Estimates, from a fitted model

# ML-estimated volume per atom V₀ [Å³]; ML-estimated bulk modulus B [GPa]; ML-estimated linear expansion coefficient [10⁻⁶/K]; ML-estimated highest optical phonon frequency [cm^-1]
Yb3Lu2Nb5O20 11.91, 170, 7.2, 843
Sr2H3IO6 [P-62m] 13.01, 49, 22, 2103
YbGe2Ir2 17.24, 160, 10, 288
Ag2H13C5Br3N2 12.10, 13, 31, 3181
Al3B4Ge9 16.18, 100, 9, 621
CuSb0.98P0.02Se2F6 17.25, 20, 24, 616
YbBa2NO6 [Fm-3m] 14.24, 100, 13, 1116
ZrCsC3I2O6F 21.8, 17, 18, 1764
KS5O13 15.09, 16, 30, 1286
Eu3SbO7 13.61, 150, 9, 722
PrH6Se2NO11 11.64, 30, 24, 2552
Pr3YO 26.6, 58, 13, 273
Li3B5Se9 20.8, 21, 17, 871
BiNaHCl3O10 14.29, 27, 33, 1511
HoH9C3As6 14.71, 16, 23, 2317
CeNaP2H2NO7 11.63, 60, 13, 2144
Co12Sc2As7 [P-6] 13.02, 160, 13, 336
Te4Ru9 16.88, 150, 11, 266
ZnTi2TeO7 12.75, 75, 9, 868
RbIr2Pb3O9 15.51, 63, 17, 701
TiCd4Pt3F24 13.74, 30, 19, 646
Cd7Si2H6O14 [P6_3] 11.13, 90, 12, 2165
Ga12Mg17 19.89, 52, 22, 289
NbCoSr2O6 12.08, 160, 9, 830